Neural-network predictions for possibly hypothetical materials (not first-principles results):

Within ML-r2SCAN, a neutral nickel monovacancy (V_Ni) in cubic NaNi2 in Fd-3m (Ni-rich) is found to have an energy of formation of 0.59 eV.
Tl2ThCdS4 in P2/m was studied in ML-r²SCAN+rVV10, where its m_h* equals 0.48 mₑ.